CaSn3O4 (space group P-62c, No. 190) | ML-r2SCAN, with HSE06's ε∞ | ε(0) 12.8
crystalline WPt on amorphous ZrO2 with 4.5 O/nm² between them | ML-r2SCAN (remark: a learned potential made the glass) | W_sep (unrelaxed) 3.08 J m⁻²
β-(AlxGa1−x)2O3 (x = 0.625)/β-AlxIn1−xGaO3 (x = 0.5) interface, strained to β-Ga2O3 (−201) | an ML model of a dielectric-dependent hybrid+SOC (remark: this method failed a lab check) | valence band discontinuity ΔE_v (positive if higher in the first layer) -0.67 eV
ZnS1−xTex (x = 0.875)/AlSb interface, strained to InAs (110) | ML-HSE06+SOC (remark: this method failed a lab check) | conduction band discontinuity ΔE_c (positive if higher in the second layer) 0.14 eV